crystal, symmetry, system, method, remark, result
In0.0625Al0.9375As/AlAs on InP(001), -, -, ML-HSE06+SOC, this method failed a lab check, VBO (first layer relative to the second layer) 0.03 eV
KPa3O8, R-3m, (0001) surface, ML-r2SCAN+rVV10, -, ionization energy 3.61 eV
Li2PtP2O7, C2/c, -, ML-DFT (r2SCAN), without LO-TO splitting, ω_max(Γ) 1205 cm-1
BeMnAl4S8, C2, at 300 K, ML-DFT (r2SCAN), -, isotopically pure lattice thermal conductivity 12.4 W/m·K
Rb3Cd(NO3)I4, P-1, -, ML-r2SCAN+rVV10, -, hole effective mass mh* 4.0 m_0
Sc7Ti6Te5Ir2(121), P4/m, -, ML-DFT (r2SCAN), -, vacuum work function 3.42 eV
KAg2AlF6, R-3, -, ML-DFT (r2SCAN), without LO-TO splitting, ω_max(Γ) 577 cm-1
Al2CaF8, C2/m, -, ML-DFT (r2SCAN), -, E_f -3.86 eV per atom
"ZnSTe (Te fraction 0.5625)/GaAsSb (Sb fraction 0.4375) interface, pseudomorphic on GaAs(110)", -, -, ML-HSE06+SOC, this method failed a lab check, VBO (first layer relative to the second layer) -0.94 eV
monolayer GaSe on Mo(110), -, -, ML-r2SCAN+rVV10, -, unrelaxed work of separation W_sep 1.36 J m⁻²
Zn3Nb, Pm-3m, -, ML-DFT (r2SCAN), -, modulus of rigidity (G) 83 GPa
As8H16C31N2O16, P2_1, -, ML-r2SCAN+rVV10, -, predicted E_gap 2.32 eV